Predictions of a model fitted to DFT for materials that may not exist

With ML-DFT (r2SCAN), we obtain for a (100) slab of calcium zinc tin nitride (CaZnSnN2) (P2_1/c, no. 14) an ionization potential of 4.34 eV. Calculations on a N-on-O substitution in SrSiP2O8 (C2/m, no. 12) with ML-hybrid DFT (HSE06) (remark: further charges may be stable) yield a transition level above valence band (0/-1) of 2.69 eV.